Q: What does ML-DFT-r2SCAN give for Zr5Sn3O (P63/mcm)?
A: The Im ε_inter at ħω = 0.75 eV is 32.7.

Task: estimate the ML-DFT-r2SCAN result for Zr2CuAu (P21/m).
Answer: Im ε_inter at ħω = 0.75 eV 48.6

Q: What does ML-DFT-r2SCAN give for HfCrMo4 (F-43m)?
A: The Im ε_inter at ħω = 0.75 eV is 56.

Task: estimate the ML-DFT-r2SCAN result for Ru6PtRhAu8 (Pmma).
Answer: Im ε_inter at ħω = 0.75 eV 95

Task: estimate the ML-DFT-r2SCAN result for ScV2Sn (Fm-3m).
Answer: Im ε_inter at ħω = 0.75 eV 16.2

Q: What does ML-DFT-r2SCAN give for Ba3Ni2P3 (Cmcm)?
A: The Im ε_inter at ħω = 0.75 eV is 12.3.

Q: What does ML-DFT-r2SCAN give for CaSr2Fe2 (C2/m)?
A: The Im ε_inter at ħω = 0.75 eV is 30.4.

Task: estimate the ML-DFT-r2SCAN result for NbMnAl (P4/nmm).
Answer: Im ε_inter at ħω = 0.75 eV 37.6

Task: estimate the ML-DFT-r2SCAN result for Sc2Tl3Pt3 (Pmmm).
Answer: Im ε_inter at ħω = 0.75 eV 50.5

Q: What does ML-DFT-r2SCAN give for Sr2Pt3AlCu4 (P-4m2)?
A: The Im ε_inter at ħω = 0.75 eV is 42.7.

Task: estimate the ML-r2SCAN+rVV10 result for Sr2Au3Sn (Pmm2).
Answer: Im ε_inter at ħω = 0.75 eV 22.6

Task: estimate the ML-DFT-r2SCAN result for InCu4As4P6 (Imm2).
Answer: Im ε_inter at ħω = 0.75 eV 7.2